Output of a DFT surrogate for possibly hypothetical materials (not simulated directly)

We ran ML-r2SCAN+rVV10 with HSE06 band edges on Fm-3m LaMg3(111) on R3m MoS2(0001) (remark: this method failed a lab check) and found that its φBn is 0.44 eV.